# ML estimates for real and hypothetical materials (not calculations)

With ML-r2SCAN meta-GGA, we obtain for the (2-1-12) surface of La6PtAg (space group P-31c) a work function of 2.85 eV.
With ML-HSE06 hybrid DFT, we obtain for triclinic NbV3(CaO4)6 (space group P1, #1) a clamped-ion dielectric permittivity ε(∞) of 3.12.
Calculations on a film of iridium (001) on SrO-terminated cubic perovskite-type strontium titanate (001) with ML-r2SCAN+rVV10 with HSE06 band edges yield an n-SBH of 1.02 eV.
Calculations on amorphous Si31.4Sc2.4O66.3 with ML-r2SCAN meta-GGA (remark: a learned potential made the glass) yield an E_form of -2.96 eV/atom.